Estimated by a model fitted to DFT

Formula & Case & Functional & Remark & Transition level for -1/-2 relative to the VBM [eV] \\
\hline
polar orthorhombic HfO2 & single W atom replacing Hf immediately neighbouring Sc occupying one Hf site & estimated HSE06 & shallow levels aren't counted & 4.97 \\